Surrogate-model predictions

Ge, migration of the I_Ge–v_Ge pair, singly positive by surrogate DFT (r2SCAN) -> migration barrier 1.45 eV
CdTe, migration of the Re_Cd–v_Cd pair, net charge 0 by ML-estimated DFT (r2SCAN) -> migration barrier 1.78 eV
Y3Al5O12 (Ia-3d), C migration by the vacancy mechanism, garnet, on O's site, paired with a vacancy of O, charge 0 by estimated hybrid DFT (HSE06) -> migration barrier 1.84 eV
α-Al₂O₃ (R-3c, no. 167), substitutional calcium impurity at the aluminum site complexed with a substitutional beryllium impurity at the aluminum site by ML-hybrid DFT (HSE06) -> binding energy (positive if they attract) (Be_Al(0) + Ca_Al(-1) → Be_Al–Ca_Al(-1)) 0.65 eV
GaAs, nickel interstitial defect complexed with gallium on the arsenic site by ML-hybrid DFT (HSE06) (remark: shallow levels aren't counted) -> transition level below conduction band (-1/-2) 0.38 eV
bulk 2H-WSe₂ (P6₃/mmc, no. 194), interstitial beryllium (Beᵢ) diffusion, doubly positive by ML-hybrid DFT (HSE06) -> migration barrier 0.86 eV
ordered Hf₀.₅Zr₀.₅O₂ (Pc, no. 7), substitutional tantalum impurity at the hafnium site complexed with a substitutional manganese impurity at the zirconium site, atomically ordered alloy by surrogate hybrid DFT (HSE06) -> binding energy (positive if they attract) (Fermi level at mid-gap) 0.55 eV
beta-Si₃N₄, substitutional tellurium impurity at the nitrogen site complexed with a substitutional carbon impurity at the nitrogen site by ML-estimated hybrid DFT (HSE06) (remark: shallow levels aren't counted) -> transition level above valence band (+3/+2) 0.11 eV
BeO (P63mc), Ti migration by the interstitial mechanism, wurtzite, charge +2 by ML-predicted DFT (r2SCAN) -> migration barrier 1.68 eV
baddeleyite (ZrO₂), lithium interstitial defect complexed with a substitutional gallium impurity at the oxygen site by ML-estimated hybrid DFT (HSE06) -> binding energy (positive if they attract) (between neutral defects) 2.51 eV
m-HfO₂, substitutional silicon impurity at the hafnium site complexed with a substitutional molybdenum impurity at the hafnium site by ML-estimated hybrid DFT (HSE06) -> binding energy (positive if they attract) (Mo_Hf(+2) + Si_Hf(+1) → Mo_Hf–Si_Hf(+3)) 0.21 eV
MgO, interstitial cobalt (Coᵢ) diffusion, singly negative by estimated DFT (r2SCAN) -> migration barrier 0.53 eV
Si, vanadium interstitial defect complexed with tin at a substitutional site by surrogate hybrid DFT (HSE06) (remark: shallow levels aren't counted) -> transition level above valence band (+1/0) 1.02 eV
zinc-blende GaP (F-43m), Be on Ga's site next to Sr on Ga's site by ML-hybrid DFT (HSE06) (remark: shallow levels aren't counted) -> transition level above valence band (0/-1) 0.39 eV
hafnon (HfSiO₄), substitutional zirconium impurity at the silicon site complexed with a substitutional tin impurity at the hafnium site by estimated hybrid DFT (HSE06) -> binding energy (positive if they attract) (between neutral defects) 0.25 eV
wurtzite ZnO (P63mc), interstitial N next to interstitial N by ML-predicted hybrid DFT (HSE06) (remark: shallow levels aren't counted) -> transition level below conduction band (+2/+1) 1.67 eV
2H-MoS₂, vanadium interstitial defect complexed with a substitutional niobium impurity at the molybdenum site by ML-predicted hybrid DFT (HSE06) -> binding energy (positive if they attract) (Nb_Mo(-1) + vanadium_i(+2) → Nb_Mo–vanadium_i(+1)) 0.96 eV
GaN, substitutional nickel impurity at the gallium site complexed with a substitutional manganese impurity at the gallium site by surrogate hybrid DFT (HSE06) -> binding energy (positive if they attract) (Mn_Ga(0) + Ni_Ga(0) → Mn_Ga–Ni_Ga(0)) 0.56 eV
cubic BN, boron vacancy defect complexed with a substitutional tantalum impurity at the boron site by ML-estimated hybrid DFT (HSE06) (remark: shallow levels aren't counted) -> transition level above valence band (0/-1) 3.04 eV
α-quartz SiO₂ (P3₂21, no. 154), substitutional carbon impurity at the silicon site complexed with a substitutional beryllium impurity at the silicon site by ML-predicted hybrid DFT (HSE06) (remark: shallow levels aren't counted) -> transition level below conduction band (-1/-2) 4.19 eV
hexagonal La₂O₃ (P-3m1, no. 164), substitutional nitrogen impurity at the oxygen site complexed with a substitutional carbon impurity at the oxygen site by ML-estimated hybrid DFT (HSE06) (remark: shallow levels aren't counted) -> transition level above valence band (+1/-1) 3.55 eV
monoclinic Ga₂O₃, carbon interstitial defect complexed with an oxygen vacancy defect by estimated hybrid DFT (HSE06) (remark: shallow levels aren't counted) -> transition level above valence band (+2/+1) 2.72 eV
4H-SiC, substitutional hafnium impurity at the carbon site complexed with a substitutional chlorine impurity at the carbon site by surrogate hybrid DFT (HSE06) (remark: shallow levels aren't counted) -> transition level above valence band (+3/+2) 1.81 eV
tungstenite (WS₂) (P6₃/mmc, no. 194), substitutional strontium impurity at the tungsten site complexed with a substitutional niobium impurity at the tungsten site by ML-hybrid DFT (HSE06) (remark: shallow levels aren't counted) -> transition level above valence band (-2/-3) 1.37 eV